Neural-network predictions for possibly hypothetical materials (not first-principles results)

| formula | space group | method | incompressibility [GPa] |
|---|---|---|---|
| Pt5SiSn | P4/mmm | ML-DFT (r2SCAN) | 220 |